{"compound": "IrAg2Ga8", "space_group": "#12", "method": "ML-r2SCAN", "Im ε_inter at ħω = 3 eV": 18.0}